Output of a DFT surrogate for real and hypothetical materials

Calculations on NaPb2BiSe4 (space group No. 10) with ML-r²SCAN+rVV10 yield a formation energy of -0.73 eV per atom. With ML-r²SCAN+rVV10, we obtain for Ru3O5F2 (space group No. 7) a formation energy of -1.37 eV per atom.